* Ti₂SeSO₈ (space group P4/nbm): ML-r²SCAN+U electronic permittivity 4.6
* Sr₅LaEuHf₃Ge₂O₁₈ (space group C2): ML-r²SCAN electronic permittivity 4.1
* SnVF₃ (space group P4̄2₁m): ML-r²SCAN+U and HSE06 electronic permittivity 4.2
* NiMgS₂ (space group Cc): ML-r²SCAN electronic permittivity 7.8
* BaMg(CO₃)₂ (barium magnesium carbonate) (space group R3̄): ML-r²SCAN electronic permittivity 2.7
* Mg₃CdAs₂SO₁₂ (space group P2): ML-r²SCAN electronic permittivity by r2SCAN 3.0
* K₂Cd₂OSe₂ (space group C2/m): ML-HSE06, on the structure from r²SCAN+rVV10 electronic permittivity in HSE06 4.4
* Ba₇PbO₂F₂₄ (space group Immm): ML-r²SCAN and HSE06 electronic permittivity 2.4
* NaLiCdAlBTe₅ (space group C222₁): ML-HSE06, on the structure from B3LYP electronic permittivity in HSE06 6.2
* Ca₃O(CO₄) (space group Pnma): ML-HSE06 electronic permittivity 2.9
* Cs3SnTe3 (space group C2/c): ML-HSE06 electronic permittivity 4.9
* LiNbO₃ (lithium metaniobate) (space group Pbcn): ML-r²SCAN electronic permittivity 4.5
* K₂Hg₂(SO₃)Cl₄ (space group P2₁/m): ML-HSE06 electronic permittivity 3.0
* TbAc3Be4O10 (space group P1): ML-r²SCAN electronic permittivity 4.0
* Ba₂CaV₂O₈ (space group R3m): ML-HSE06 electronic permittivity 3.5
* Rb₂Ag(SCN)₃ (space group P2₁/c): ML-r²SCANh electronic permittivity 2.9
* ordered CaTe₀.₅Se₀.₅ (space group R3̄m): ML-r²SCAN and r²SCAN+rVV10 electronic permittivity 5.5
* Mg₃Ga₄TeS₁₁ (space group P2₁/c): ML-r²SCAN and r²SCAN+rVV10 electronic permittivity 5.9
* Cs₂ZrO₃ (cesium metazirconate) (space group Cmcm): ML-r²SCAN electronic permittivity by r2SCAN 3.4
* K₃CuO (space group Pm3̄m): ML-r²SCAN electronic permittivity by r2SCAN 4.0
* Sr3W2O9 (space group R-3c): ML-HSE06 electronic permittivity 3.7
* Mg4ZrRe2Tc2Te13 (space group P63/mmc): ML-r²SCAN electronic permittivity by r2SCAN 14
* Ba₂Si₂S₃O₃ (space group Pm3̄m): ML-HSE06 electronic permittivity 3.5
* neodymium ferrite perovskite: ML-HSE06, on the structure from r²SCAN+U electronic permittivity 5.1
* ordered Ba₀.₇₅Sr₀.₂₅Ge₂O₂N₂ (space group P1): ML-r²SCAN electronic permittivity 3.8
* CaPbO₃ (calcium metaplumbate) (space group Cmcm): ML-r²SCAN electronic permittivity 5.0
* Sc2Al2Bi6S15 (space group Cmm2): ML-HSE06 electronic permittivity 8
* Cs2AsTe3 (space group P21/c): ML-r²SCAN and r²SCAN+rVV10 electronic permittivity 6.3
* FeHfO₃ (space group P1): ML-HSE06 electronic permittivity 4.3
* K₂HfF₆ (potassium hafnium fluoride) (space group P3̄m1): ML-r²SCAN and HSE06 electronic permittivity 2.1
* Mg2TiO4 (space group P1): ML-HSE06 electronic permittivity 3.7
* MoTe₃O₁₂ (space group P2₁): ML-HSE06 electronic permittivity 4.2